Predictions of a model fitted to DFT for real and hypothetical materials (not first-principles results)

- Mn₂Sn₂RhSe₁₂ (space group P2/m): ML-r2SCAN+rVV10 Drude plasma energy ħΩ_p 1.62 eV